Task: estimate the ML-r²SCAN and r²SCAN+rVV10 result for KGdS2 (#166).
Answer: ε_s 11.4

Q: What does ML-DFT-r2SCAN give for SrGa2O(BO3)2 (#149)?
A: The ε_s is 7.0.

Q: What does ML-DFT-r2SCAN give for MgCdAs4 (P2221)?
A: The ε_s is 12.3.

Q: What does ML-r²SCAN+rVV10 give for Sr2HgS3 (Cmc21)?
A: The ε_s is 12.2.

Task: estimate the ML-HSEsol result for Rb2SBr6 (#87).
Answer: ε_s 9.7

Q: What does ML-r²SCAN+rVV10 give for NaSb3Ge5 (#15)?
A: The ε_s is 22.2.

Q: What does ML-DFT-r2SCAN give for LiSrAlN2 (#14)?
A: The ε_s is 15.6.

Q: What does ML-r²SCANh give for ZnSn3GeTe2Se3 (P3m1)?
A: The ε_s is 57.4.